Machine-learning estimates, not calculations

## monoclinic HfO2, Co_i-Na_i complex
ML-predicted HSE06 results
remark: shallow levels aren't counted
+3/+2 charge-state transition energy above the VBM: 2.53 eV